Estimates, from a fitted model

# ML-estimated ΔH_f [eV/atom]; ML-estimated volume per atom [Å³]
YbH5CPO4F = -1.76 10.09
Ge13Fe3 = -0.02 16.38
Ti3Te4 = -0.85 24.1
As2 Sn1 = -0.08 23.0
Mn1 Si3 = -0.22 12.89
Gd5Bi3 = -0.93 29.9
Mn2 Sm1 = -0.07 18.82
Br1 Ho1 O1 = -3.29 19.86